Estimates from a network trained on simulations (not calculations).

Formula & Space group & Theory & Result \\
\hline
YIn$_2$ (111) surface & Cmmm & ML-r2SCAN & work function 3.83 eV \\
BaNi$_2$Rh & Pmmn & ML-r2SCAN & shear modulus 25.5 GPa \\